Estimates from a network trained on simulations for possibly hypothetical materials (not simulated directly)

ML-r²SCAN run on crystalline Sc3Zr/ZrO2 stack (remark: a learned potential made the glass) finished: unrelaxed Wad = 5.01 J m-2
ML-r²SCAN and r²SCAN+rVV10 run on Sr5SnTe6 in C2/m, no. 12 finished: low-frequency dielectric constant = 19.0
ML-r²SCAN run on PdRu2Pt in C2/m, no. 12 finished: direction-averaged coefficient of linear thermal expansion (CLTE) at 300 K = 8.9 ppm/K
ML-HSE06 run on CaPTiN3 in Cc, no. 9 finished: predicted band-gap energy = 1.67 eV
ML-HSE06 run on TiO2 in P3221, interstitial H (remark: further charges may be stable) finished: E(0/-) - E_VBM = 4.70 eV
ML-r²SCAN run on RuRh4Al5 in P4/mmm, no. 123 finished: predicted band-gap energy = 0.00 eV
ML-r²SCAN run on W in Pm-3n, dilute Sb solute finished: E_sol relative to the pure solute element = 1.92 eV
ML-r²SCAN run on NiPa2O6 in P42/mnm, no. 136 finished: predicted band-gap energy = 2.32 eV
ML-r²SCAN run on LaRh2Cu in I4/mmm, no. 139 finished: shear elastic modulus = 31.8 GPa
an ML model of a learned potential run on a-S-As-Sb (41 at.% As and 16 at.% Sb, balance S) finished: ρ_mass = 3.79 g/cm^3
ML-r²SCAN run on NaZrNi in P63/mmc finished: predicted band-gap energy = 0.00 eV
ML-PBEsol run on Ba7In3Mg2(021) in Cmmm, no. 65 finished: E_surf = 0.47 J m-2
ML-DD-RSH-CAM run on AgMnAsO4 in P-1, Ag on Mn's site (remark: further charges may be stable) finished: E(0/-) - E_VBM = 2.15 eV
ML-r²SCAN run on Sc3N4H in P4mm, no. 99 finished: formation energy from the elements = -1.52 eV/atom
ML-r²SCAN run on Au2MgRh4S8 in R-3m, no. 166 finished: valence-band hole effective mass = 1.59 m0
ML-r²SCAN run on CsCuNiF6 in Imma, no. 74 finished: valence-band hole effective mass = 3.3 m0
ML-r²SCAN+rVV10 run on ordered CdSe0.5S0.5 in I41/amd, no. 141 finished: CBM effective mass = 0.149 m0
ML-r²SCAN+rVV10 run on C6H6N2O in P21/c, no. 14 finished: CBM effective mass = 4.7 m0
ML-r²SCAN with HSE06 band edges run on B2O3 in Cmc21, no. 36, F_O, defect formation energy minimized over growth conditions (remark: further charges may be stable) finished: formation energy with the Fermi level at midgap = 1.76 eV
ML-r²SCAN run on Al2Ti2SnIrSiO13(11-20) in P3, no. 143 finished: E_surf = 1.45 J m-2
ML-r²SCAN+rVV10 run on a-Te0.48Si0.23Al0.17Se0.12 (remark: a learned potential made the glass) finished: formation energy = -0.22 eV/atom
ML-r²SCAN+rVV10 run on a-La0.64Mg0.26Ti0.1Ox (remark: a learned potential made the glass) finished: mass density ρm = 5.54 g/cm^3
ML-r²SCAN+rVV10 with HSE06 band edges run on Ag(001) on Ti-ended CaTiO3(010) (orthorhombic perovskite structure) finished: Schottky barrier height for electrons = 0.34 eV
ML-r²SCAN with HSE06 band edges run on Be2CON2 in Pmc21, no. 26, C_N (remark: further charges may be stable) finished: E(+/0) - E_VBM = 0.47 eV